Estimated by a model fitted to DFT

We ran ML-estimated r2SCAN+rVV10 on Fm-3m Cu(100) on Cmcm HfGe2(001) and found that its separation work is 2.73 J/m2. When I4/mcm TlInSe2(100) on F-43m GaAs(111)B is calculated with ML-estimated r2SCAN+rVV10, the separation work is 0.49 J/m2. When P63/mmc La(0001) on Fm-3m PrH2(111) is calculated with ML-estimated r2SCAN+rVV10, the separation work is 1.53 J/m2. We ran ML-estimated r2SCAN+rVV10 on a nickel diantimonide (110) (Pnnm)/germanium (110) (Fd-3m) junction (remark: this method failed a lab check: work of separation) and found that its separation work is 1.7 J/m2. When a CaAg (001) (Cmcm)/bismuth indate (100) (Pna2_1) junction is calculated with ML-estimated r2SCAN+rVV10 (remark: this method failed a lab check: work of separation), the separation work is 2.09 J/m2. When cobalt aluminide (110) in contact with diniobium carbide (0001) (anti-CdI2 structure) is calculated with ML-estimated r2SCAN+rVV10 (remark: this method has passed no lab check, and failed one on pairs that react), the ideal work of separation (W_sep) is 4.81 J/m2. When a TiW (110) (Fd-3m) [bcc (110)]/magnesium diboride (10-11) (P6/mmm) junction is calculated with ML-estimated r2SCAN+rVV10, the separation work is 4.21 J/m2. When a tantalum disilicide (10-10) (P6_422)/cesium fluoride (110) (Fm-3m) junction is calculated with ML-estimated r2SCAN+rVV10 (remark: this method failed a lab check: work of separation), the separation work is 1.26 J/m2. When Pm-3m ZrIr3(100) on Pm-3m Cu3Au(100) is calculated with ML-estimated r2SCAN+rVV10, the separation work is 4.14 J/m2. When a palladium silicide (11-21) (P-62m)/zirconium monosilicide (001) (Cmcm) junction is calculated with ML-estimated r2SCAN+rVV10, the separation work is 3.21 J/m2. When an AlGaN2 (110) (Pmc2_1) [wurtzite (10-10)]/Ca2ZnN2 (110) (I4/mmm) junction is calculated with ML-estimated r2SCAN+rVV10, the separation work is 1.38 J/m2. When a tantalum hemicarbide (10-10) (P-3m1)/sodium fluoride (100) (Fm-3m) junction is calculated with ML-estimated r2SCAN+rVV10 (remark: this method failed a lab check: work of separation), the separation work is 1.33 J/m2.